Q: What does ML-r2SCAN with HSE06 band edges give for a Li-for-Mg substitution in orthorhombic cordierite Mg₂Al₄Si₅O₁₈ (remark: further charges may be stable)?
A: The transition level above valence band (0/-1) is 1.83 eV.

Q: What does ML-r2SCAN with HSE06's shift give for melt-quenched amorphous Si₀.₈Ca₀.₁₂Zn₀.₀₈O₀.₅₇N₀.₈₂ (remark: a learned potential made the glass; this method failed a lab check)?
A: The estimated Tauc gap is 4.67 eV.